{"formula": "Li2Co3HCl3O3", "sg": "P6_3mc, no. 186", "xc": "ML-r²SCAN", "bulk modulus [GPa]": 59}
{"formula": "BaPdCu", "sg": "P-6m2, no. 187", "xc": "ML-r²SCAN", "bulk modulus [GPa]": 53}
{"formula": "K2Al2O3F2", "sg": "C2/m, no. 12", "xc": "ML-r²SCAN", "bulk modulus [GPa]": 47.0}
{"formula": "CaBe26ZnS30", "sg": "P-1, no. 2", "xc": "ML-r²SCAN", "bulk modulus [GPa]": 84}
{"formula": "LiTiMoIr4", "sg": "P4_3, no. 78", "xc": "ML-r2SCAN+U", "bulk modulus [GPa]": 246}
{"formula": "LaTeP4S11", "sg": "Pbca, no. 61", "xc": "ML-r2SCAN+rVV10", "bulk modulus [GPa]": 19.9}
{"formula": "Zr5W4", "sg": "P-6m2, no. 187", "xc": "ML-r²SCAN", "bulk modulus [GPa]": 155}
{"formula": "AlTa2O6", "sg": "P21/c", "xc": "ML-r²SCAN", "bulk modulus [GPa]": 234}
{"formula": "Na3MgAl2SiP5", "sg": "P-42m", "xc": "ML-r²SCAN", "bulk modulus [GPa]": 50.5}
{"formula": "La2Ir4GeP3", "sg": "P-3, no. 147", "xc": "ML-r²SCAN", "bulk modulus [GPa]": 179}
{"formula": "RbAs", "sg": "P2_12_12_1, no. 19", "xc": "ML-r2SCAN+rVV10", "bulk modulus [GPa]": 17.8}
{"formula": "MnRu14Sn", "sg": "Cmmm", "xc": "ML-r²SCAN", "bulk modulus [GPa]": 275}